Surrogate-model predictions for known or invented materials (not simulated directly):

Task: estimate the ML-r2SCAN+rVV10 result for amorphous Zr0.72La0.28Ox (remark: a learned potential made the glass).
Answer: formation energy -3.71 eV/atom

Task: estimate the ML-r2SCAN+rVV10 result for amorphous Ge–Sb–Se (16 at.% Ge, 28 at.% Sb and 56 at.% Se) (remark: a learned potential made the glass).
Answer: formation energy -0.16 eV/atom

Q: What does ML-r²SCAN give for amorphous W–Ta–Ir (57 at.% W, 33 at.% Ta and 10 at.% Ir) (remark: a learned potential made the glass)?
A: The formation energy is 0.17 eV/atom.

Q: What does ML-r2SCAN+rVV10 give for amorphous In47Sn30Si23 oxide (remark: a learned potential made the glass)?
A: The formation energy is -2.05 eV/atom.

Q: What does ML-r2SCAN+rVV10 give for amorphous Ge–Si–Te–Se (33 at.% Ge, 7 at.% Si, 25 at.% Te and 35 at.% Se) (remark: a learned potential made the glass)?
A: The formation energy is -0.10 eV/atom.

Task: estimate the ML-r²SCAN result for amorphous Co74Si10P6Sc10 (remark: a learned potential made the glass).
Answer: formation energy -0.16 eV/atom

Q: What does ML-r2SCAN+rVV10 give for amorphous Ge–Te (51 at.% Ge and 49 at.% Te) (remark: a learned potential made the glass)?
A: The formation energy is 0.08 eV/atom.

Task: estimate the ML-r2SCAN+rVV10 result for amorphous Ge–Sb–Te–Se (18 at.% Ge, 7 at.% Sb, 64 at.% Te and 11 at.% Se) (remark: a learned potential made the glass).
Answer: formation energy 0.03 eV/atom

Q: What does ML-r2SCAN+rVV10 give for amorphous B0.57Al0.2Si0.18P0.05Ox (remark: a learned potential made the glass)?
A: The formation energy is -2.71 eV/atom.

Q: What does ML-r2SCAN+rVV10 give for amorphous Si72Al14La8B6 oxynitride with 45% N (remark: a learned potential made the glass)?
A: The formation energy is -2.12 eV/atom.

Task: estimate the ML-r²SCAN result for amorphous Fe–Cu–B (65 at.% Fe, 6 at.% Cu and 29 at.% B) (remark: a learned potential made the glass).
Answer: formation energy 0.01 eV/atom

Task: estimate the ML-r2SCAN+rVV10 result for amorphous Si0.41Sn0.31Zn0.19Ga0.09Ox (remark: a learned potential made the glass).
Answer: formation energy -2.23 eV/atom

Task: estimate the ML-r2SCAN+rVV10 result for amorphous Al53Mg39Ta8 oxide (remark: a learned potential made the glass).
Answer: formation energy -3.13 eV/atom

Task: estimate the ML-r²SCAN result for amorphous Fe70B24Sc6 (remark: a learned potential made the glass).
Answer: formation energy -0.02 eV/atom

Q: What does ML-r2SCAN+rVV10 give for amorphous Al0.58Sn0.27In0.15Ox (remark: a learned potential made the glass)?
A: The formation energy is -2.54 eV/atom.

Task: estimate the ML-r2SCAN+rVV10 result for amorphous Bi0.74Ge0.21Al0.05Ox (remark: a learned potential made the glass).
Answer: formation energy -1.51 eV/atom